Surrogate-model predictions for materials that may not exist (not calculations)

[ML-r²SCAN+rVV10] amorphous Si51N35Co14 at 3.109 g/cm³ (remark: a learned potential made the glass): E = 248 GPa
[ML-r²SCAN with HSE06 band edges] praseodymium orthoborate (PrBO3) [Pnma, No. 62], point defect Si_B, at the allowed chemical potentials that minimize its formation energy (remark: further charges may be stable): defect formation energy at mid-gap = 2.00 eV
[ML-HSE06 + SOC] Ca/Al0.375Ga0.625As0.5625P0.4375 on Al0.8125Ga0.1875P(001) (remark: this method failed a lab check): valence-band offset (first layer minus the second layer) = -0.19 eV
[an ML model of a dielectric-dependent hybrid + SOC] β-Ga2O3/β-Al1.25In0.5Ga0.25O3 heterojunction grown on β-In0.5Ga1.5O3(001) (remark: this method failed a lab check): valence-band offset (first layer minus the second layer) = 0.24 eV
[ML-DFT-r2SCAN] Mn7SnSb2Pt14Au12 [P63mc, No. 186]: plasma frequency ω_p = 3.14 eV
[ML-DFT-r2SCAN] W3ZnCa2N3F15 [P4, No. 75]: shear modulus = 16.6 GPa
[ML-DFT-r2SCAN] Cu2La3Y (10-10) [P6/mmm, No. 191]: work function = 2.81 eV
[ML-r²SCAN+rVV10] Nb [P63/mmc], dilute Ca solute: ΔH_sol (elemental solute reference) = 2.24 eV